Estimates, from a fitted model

For each compound: ML-estimated band gap [eV]; ML-estimated melting point [K]; ML-estimated Youngs modulus [gigapascals]; ML-estimated thermal conductivity [W/(m K)]
SrGeAs2 [I-42d, #122] = 1.0 1200 52 2.8
EuRbP4O12 = 3.3 1200 72 3.0
YCuSO = 3.0 1800 120 2.5
CuGa0.7Al0.3O2 = 2.6 1700 180 5.0
Cs2TlBiCl6 = 2.7 810 21 0.35
Ge0.1Mg0.9S [Pnma, #62] = 4.0 1600 110 2.2
K2Gd6Ti3Si4O24 = 3.8 1800 170 1.8
CrSb2P2O11 = 3.0 1500 120 4.2
RbCdI3 = 3.1 660 18 0.37
Ca1.02GeMn0.98O4 = 3.6 1700 120 3.1
Cu2WSe3.2S0.8 = 1.8 1000 43 3.4
NaInS1.62Se0.38 = 2.9 1200 63 1.3
PdZnO2 = 1.4 1600 140 13
Rb0.4425Cs0.3075Ag0.2InTe2 = 1.3 980 26 0.41
Ca2W2S7 [Fd-3m] = 1.5 1400 57 2.0
Te3P2I2Cl4 = 1.8 430 16 0.9
Ba0.2K0.8SbO3 = 3.5 1500 140 2.8
Sn0.85Fe0.15B2O3F2 = 3.9 980 110 5.1
Mg3In4Ga6Te6Se12 = 2.1 1100 42 1.1
ZnPdSeO6 = 2.2 980 160 5.0
Na2Ga1.4Al0.6GeS6 = 3.3 990 36 1.3
Ca4SbAsO [I4mm, #107] = 1.5 1800 90 1.6
Cs4Ag3Bi9S17 = 1.0 1100 45 0.45
CsLaZnSe3 = 2.8 1400 34 0.80